Output of a DFT surrogate for real and hypothetical materials

Crystal, Symmetry, System, Functional, Remark, Result
monoclinic La2Zn2Al, C2/m, (2 0 -1) facet, ML-r²SCAN, -, E_surf 0.77 J/m^2
a-Se0.51Co0.38S0.11, -, -, ML-r²SCAN, a learned potential made the glass, low-frequency dielectric constant 14.8
rhombohedral YNi3, R3m, -, ML-r²SCAN, -, estimated band gap 0.00 eV
Cs2ZnTe2, P42/mcm, "(102) surface, from the bulk band edges", ML-HSE06, -, valence band maximum below the vacuum level 4.10 eV
triclinic Sc2PtO5, P1, (2 1 0) facet, ML-r²SCAN, -, E_surf 1.49 J/m^2
orthorhombic Ag3SbTe4, Pmn21, -, ML-r²SCAN, -, r2SCAN-calculated ε_inf 13.6
BaNb2GaBiO9, R-3, -, ML-HSE06, -, estimated band gap 4.94 eV
orthorhombic Tm4HgS2, Cmcm, (0 1 0) facet, ML-r²SCAN, -, work function 3.27 eV
orthorhombic RuB2(001)/rhombohedral CaCN2(01-12), -, -, ML-r2SCAN+rVV10 with HSE06 band edges, this method failed a lab check, n-SBH 2.22 eV
"crystalline Ti3Co deposited on amorphous HfO2, with 4.5 interfacial O atoms per nm²", -, -, ML-r²SCAN, a learned potential made the glass, rigid work of separation 4.05 J/m^2
orthorhombic molybdenum dioxide, Pna21, (1 0 0) facet, ML-r²SCAN, -, valence band maximum below the vacuum level 5.01 eV
orthorhombic Ge2O(CN2), Pccn, antisite germanium on the nitrogen sublattice, ML-r2SCAN with HSE06 band edges, further charges may be stable, acceptor level (-/0) above Ev 1.35 eV
rhombohedral SrPd(SeO4)2, R-3, -, ML-r²SCAN, -, incompressibility 54 GPa
fcc Cu(100)/trirutile MgSb2O6(101), -, -, ML-r2SCAN+rVV10 with HSE06 band edges, this method failed a lab check, n-SBH 0.25 eV
a-Ge0.63Ta0.23Mg0.14O1.97, -, -, ML-r²SCAN, a learned potential made the glass, estimated band gap including tail states 3.71 eV
"SrSnO3–BaHf0.25Ti0.75O3 heterointerface, (001) orientation, at the in-plane lattice constant of KTaO3", -, -, an ML model of a dielectric-dependent hybrid + spin-orbit coupling, this method failed a lab check, valence-band edge of SrSnO3 above that of BaHf0.25Ti0.75O3 -0.73 eV
cubic Mo3Ga(100)/trigonal Ce2N2Se(01-11), -, -, ML-r2SCAN+rVV10 with HSE06 band edges, this method failed a lab check, n-SBH 0.48 eV
rhombohedral ordered CdSe0.5S0.5, R3m, "(0001) facet, from the bulk band edges", ML-r²SCAN, -, valence band maximum below the vacuum level 6.11 eV
In0.1875Al0.375Ga0.4375N/In0.125Al0.1875Ga0.6875N on GaN(0001), -, -, ML-HSE06 + spin-orbit coupling, this method failed a lab check, conduction-band edge of In0.125Al0.1875Ga0.6875N above that of In0.1875Al0.375Ga0.4375N -0.04 eV
a-La0.66Nb0.26Al0.08O1.76, -, -, ML-r2SCAN with HSE06's shift, a learned potential made the glass; this method failed a lab check, estimated Tauc band gap 4.72 eV
NaCN, P63mc, -, ML-r²SCAN, -, r2SCAN-calculated ε_inf 2.13
monoclinic Cd2Cu3AgAs4P8, Pc, -, ML-r2SCAN+rVV10, -, electron effective mass 0.36 m₀
rhombohedral SrTh4(PO4)6, R-3, -, ML-r²SCAN, -, electron effective mass 32 m₀
Mg3ZnN2F2, Imm2, -, ML-r2SCAN+rVV10, -, estimated band gap 1.98 eV